Estimated by a model fitted to DFT

## aluminum(III) oxide (Al2O3) [C2/m], C_i migration, θ-phase, charge state +4
ML-DFT (r2SCAN) results
migration barrier: 1.69 eV